ML estimates for possibly hypothetical materials:

We ran ML-DFT (r2SCAN) on the (11-2) surface of LaVB4 (C2/c) and found that its workfunction is 3.26 eV. When BiRu2PtO8 (I41md) is calculated with ML-PBEsol+SOC, the electron-phonon resistivity at 300 K is 58 micro-ohm cm. When SrCa3Gd2Cl14 (Cm) is calculated with ML-r2SCAN+rVV10 (remark: without LO-TO splitting), the highest Γ-point phonon frequency is 290 cm^-1. We ran ML-DFT (r2SCAN) on a neutral vacant O site in Rh2Se2O9 (R-3c) (O-rich) and found that its defect formation enthalpy ΔHf is 1.63 eV.